ML estimates:

With ML-r2SCAN, we obtain for Zr3ZnAl (space group C2/m) a formation energy per atom of -0.29 eV/atom.
Calculations on Be33Tl22Si25 (space group C2/c, #15) with ML-r2SCAN yield a formation energy per atom of 0.07 eV/atom.
Calculations on Al2Mo3O12 (space group R-3c, #167) with ML-PBEsol yield a formation energy per atom of -2.32 eV/atom.
With ML-r2SCAN, we obtain for Cr3Ga2SbPd16 (space group Amm2, #38) a formation energy per atom of -0.30 eV/atom.
Calculations on ordered Sc0.4Ga0.6N (space group P6_3/mmc, #194) with ML-r2SCAN yield a formation energy per atom of -1.06 eV/atom.
Calculations on NaLi7Al7VO17 (space group P-1, #2) with ML-r2SCAN+rVV10 yield a formation energy per atom of -2.89 eV/atom.
With ML-r2SCAN, we obtain for HfAgSn2 (space group P4/mmm, #123) a formation energy per atom of -0.05 eV/atom.
With ML-r2SCAN, we obtain for LiScNb2Fe4P4 (space group R-3, #148) a formation energy per atom of -0.72 eV/atom.
With ML-r2SCAN, we obtain for YPdAs2 (space group Fm-3m, #225) a formation energy per atom of -0.85 eV/atom.
Calculations on Ta4PdRh5 (space group P-1, #2) with ML-r2SCAN yield a formation energy per atom of -0.51 eV/atom.
With ML-r2SCAN, we obtain for BiCdSiS4 (space group P4/nnc, #126) a formation energy per atom of -0.63 eV/atom.
Calculations on Ti3IrB (space group P1, #1) with ML-r2SCAN yield a formation energy per atom of -0.69 eV/atom.
With ML-HSE06+D3, we obtain for ordered NaGa0.5Al0.5TeSe (space group Pc, #7) a formation energy per atom of -0.89 eV/atom.
Calculations on NaMg3 (space group P4/mmm, #123) with ML-r2SCAN+rVV10 yield a formation energy per atom of 0.07 eV/atom.
Calculations on Ir4ZnAl3 (space group Pmmm) with ML-r2SCAN yield a formation energy per atom of -0.89 eV/atom.
Calculations on HfZr4Mg (space group P4/mmm, #123) with ML-r2SCAN yield a formation energy per atom of 0.04 eV/atom.